A fitted model's guesses for possibly hypothetical materials (not calculations).

ML-r2SCAN predicts that Sr4Zn5 (P63/mmc) has an interband ε2 (2 eV) of 10.
ML-r2SCAN predicts that Ti5ZrC6 (C2/m, monoclinic) has an interband ε2 (2 eV) of 17.
ML-r2SCAN predicts that NbS (P213, cubic) has an interband ε2 (2 eV) of 20.
ML-r2SCAN gives MgCdFe12Ge2 (Imma, orthorhombic) an interband ε2 (2 eV) of 19.
ML-r2SCAN gives Ca2CoN (Cmcm, orthorhombic) an interband ε2 (2 eV) of 10.
ML-r2SCAN+rVV10 gives Ca9La3C8 (Pbca, orthorhombic) an interband ε2 (2 eV) of 7.
ML-r2SCAN predicts that Cu4Pt2Zn3 (P-3m1, trigonal) has an interband ε2 (2 eV) of 9.
ML-r2SCAN predicts that Pt8Ga2Al (P4/mmm, tetragonal) has an interband ε2 (2 eV) of 38.